compound	space group	theory	E_f [eV/atom]
Rb3Na9Cd2O8	P1	ML-r2SCAN	-1.3